Estimated by a model fitted to DFT

Within ML-r2SCAN+rVV10, a film of Sr3P2O8 (0001) on BaO (100) is found to have a work of separation of 0.59 J/m².

a film of Dy2O3 (110) on cubic LaAlO3 (110) was studied in ML-r2SCAN+rVV10, where its work of separation equals 1.73 J/m².